Within ML-r2SCAN+rVV10, amorphous Al–B–H (10 at.% Al, 79 at.% B and 11 at.% H, 1.896 g/cc) (remark: a learned potential made the glass) is found to have a formation energy per atom (E_form) of 0.15 eV atom⁻¹.

the Os(0001)/single-layer GeSe contact was studied in ML-r2SCAN+rVV10 with HSE06 band edges (remark: this method failed a lab check), where its Schottky barrier height for electrons equals 0.86 eV.

amorphous TaHfNbOx (Ta:Hf:Nb = 70:25:5) was studied in ML-r2SCAN+rVV10 (remark: a learned potential made the glass), where its modulus of elasticity in tension equals 100 GPa.

A (0001)-oriented surface of Cs2 Se2 Ta1 (P63/mmc, #194) was studied in ML-r2SCAN+rVV10, where its E_vac − E_F equals 2.43 eV.

Y4TaVO8 (Cmmm) was studied in ML-HSE06, where its optical dielectric constant equals 5.16.

Within ML-r²SCAN, PtO (R-3) is found to have an enthalpy of formation of -0.32 eV atom⁻¹.

ordered Ga0.75In0.25Sb0.5As0.5 (P-4m2, #115) (carriers: holes) was studied in ML-HSE06 with spin-orbit coupling where it matters, averaged at 300 K, over all directions, where its ⟨m_h*⟩ (HSE06) equals 0.263 m0.

B6 H6 I2 O20 Se1 Te1 (P21, #4) was studied in ML-r2SCAN+rVV10, where its hole effective mass m_p* equals 8.5 m0.

amorphous Fe–Mo–P (68 at.% Fe, 13 at.% Mo and 19 at.% P) was studied in ML-r²SCAN (remark: a learned potential made the glass), where its formation energy per atom (E_form) equals -0.06 eV atom⁻¹.

Within ML-r2SCAN+rVV10, Fm-3m SrSe(100) on P-4m2 CdZnTe2(100) [zincblende (110)] (remark: this method failed a lab check) is found to have an ideal work of separation (W_sep) of 0.34 J/m².

Within ML-r2SCAN+rVV10, a cubic BaF2(111)/cubic SrS(100) junction (remark: this method failed a lab check) is found to have an ideal work of separation (W_sep) of 0.53 J/m².

amorphous HfLuMgOx (Hf:Lu:Mg = 45:30:25) was studied in ML-r2SCAN+rVV10 (remark: a learned potential made the glass), where its formation energy per atom (E_form) equals -3.59 eV atom⁻¹.

Ba6 In2 O1 Pt1 (Fm-3m, #225) was studied in ML-r²SCAN, where its B_0 equals 29.6 GPa.

Within ML-r2SCAN+rVV10, I-43d Th3Sb4(110) on Pm-3m BaSnO3(110) (remark: this method failed a lab check) is found to have an ideal work of separation (W_sep) of 2.22 J/m².

Within ML-r2SCAN and PBEsol, Bi1 O4 Sc1 (C2/c, #15) is found to have an optical dielectric constant of 7.46.

Cd1 Mg1 Mo2 O9 Pd1 (Cmcm, #63) was studied in ML-r2SCAN, quasi-harmonic to first order, where its average linear CTE at 300 K (r2SCAN) equals 6.5 ×10⁻⁶ K⁻¹.

O4 Pu1 Zn1 (Pnc2, #30) (at 300 K) was studied in ML-r²SCAN, where its κ_lat without phonon-isotope scattering equals 3.6 W/m·K.

A (1 0 0)-oriented surface of Al2 N1 Zr6 (P21/c, #14) was studied in ML-r²SCAN, where its E_vac − E_F equals 3.60 eV.

Within ML-r²SCAN, the (130) surface of Be4TaTi15N20 (P4/m) is found to have a surface energy of 1.55 J/m².

orthorhombic Co2Si(101)/tetragonal CuGaS2(110) was studied in ML-r2SCAN+rVV10 with HSE06 band edges (remark: this method failed a lab check), where its Schottky barrier height for electrons equals 0.96 eV.

Within ML-r²SCAN, a (01-15)-oriented surface of Mg3 O1 Sc6 (R-3m, #166) is found to have a surface energy of 1.13 J/m².

monolayer PtTe2 on TiSe2 was studied in ML-r2SCAN+rVV10, where its work of separation without relaxation equals 0.30 J/m².

Within ML-r2SCAN+rVV10, Cr1 Cs2 Cu1 Se4 (Fddd, #70) is found to have a Drude plasma energy ħΩ_p of 0.95 eV.

Within ML-r²SCAN, Be3 C1 Cu12 Ho2 Pt8 (P6/mmm, #191) is found to have a bulk resistivity at room temperature of 16.5 μΩ·cm.

Within ML-r2SCAN+rVV10, Al1 Cs2 Na1 P2 (Ibam, #72) is found to have a hole effective mass m_p* of 1.47 m0.

Lu2Ge2O7 (P1) was studied in ML-HSE06, where its optical dielectric constant equals 3.38.

Within ML-r2SCAN+rVV10, amorphous Si45Al29Ta26 oxide (remark: a learned potential made the glass) is found to have a formation energy per atom (E_form) of -3.00 eV atom⁻¹.

KMg4Sb3 (R-3m) was studied in ML-r²SCAN, where its rigidity modulus equals 19.0 GPa.

Within ML-r2SCAN+rVV10, monolayer ZrSe2 on Cu(110) is found to have a work of separation without relaxation of 1.13 J/m².

amorphous TeNbOx (Te:Nb = 70:30) was studied in ML-r2SCAN+rVV10 (remark: a learned potential made the glass), where its modulus of elasticity in tension equals 54 GPa.

Within ML-r²SCAN, Cs2 Cu1 O4 V1 (C2/m, #12) is found to have an orientation-averaged linear expansion coefficient α(300 K) of 21.0 ×10⁻⁶ K⁻¹.

C18H13Cl2Br3OMo (P-1, #2) was studied in ML-r2SCAN+rVV10, where its electron effective mass m* equals 9.2 m0.